Read every value below as a machine-learned estimate of what the stated method would give, not as a calculation or measurement. Some random noise has been added.

This section concerns Ru(0001) in contact with rhombohedral perovskite-structured LaAlO₃(101̄0) across an interface containing 0.12 ML of O (remark: this method failed a lab check: a work of adhesion's change between two substrates), whose work of separation (relaxed, with the impurity staying on whichever surface gives the lower energy) in ML-r2SCAN+rVV10 is 1.4 J/m2.
For the Y₂C (relaxed from COD 1531888)/Si(001) interface with a substitutional Zn atom (remark: an idealized interface), the dopant segregation energy (positive if the dopant prefers the semiconductor interior to every interface site) expected from ML-r²SCAN is about -1.7 eV.
The ML-HSE data give the E$_{bind}$ for neutral pair from neutral constituents (isolated defects minus complex) for the C$_{\mathrm{O}}$–Ge$_{\mathrm{Al}}$ complex in alpha-aluminum oxide (R-3c, No. 167) as 5.5 eV.
For reference, the ML-r²SCAN segregation energy (final minus initial energy as the dopant leaves the semiconductor interior for the best interface site) for Ge on the Si sublattice at the buried interface of GdSi-covered Si(110) (remark: an idealized interface) is about 0.2 eV.
Applied to the N-F pair (NO–FO) in rutile tin dioxide (P4₂/mnm), ML-HSE gives the binding energy (positive = bound) for neutral defects as about 2.0 eV.
Modelling In on a host lattice site at the Si(111) face beneath a layer of Cu (fcc) (remark: an idealized interface) with ML-r²SCAN, one finds that the bulk-to-interface transfer energy (dopant energy at the best interface site minus that in the semiconductor) is -1.0 eV.
ML-HSE full dissociation energy (cost of separating the cluster into a vacancy and individual dopants, all neutral) for the dopant-decorated vacancy Al2P2V in α-Ge: about 3.7 eV.
The short answer is that the ML-r2SCAN+rVV10 relaxed separation work for rock salt-structured MgO(001) coated with Y(0001), with 8.0 O atoms per square nanometre at the boundary (remark: this method failed a lab check: a work of adhesion's change between two substrates) is 1.0 J/m2.
ML-r²SCAN | W(110) deposited over an amount of Mn equivalent to 0.89 ML on B-terminated CuAl2-structured Mo₂B(001) (remark: not checked against measurements) | relaxed work of adhesion | 5.5 J/m2
Within the ML-HSE approximation, the E_bind for neutral defects (isolated defects minus complex) for the Se_Si-Al_Si associate in zinc-blende SiGe (alloy with ordered site occupancy) takes the value 1.10 eV.
What does ML-r²SCAN give for the relaxed separation work (lower of the values for leaving the impurity on the film or on the substrate) of an interface holding H impurities at 2.8e14 cm⁻² between Ag(111) and rutile-structured IrO₂(100) (remark: not checked against measurements)? 0.9 J/m2.
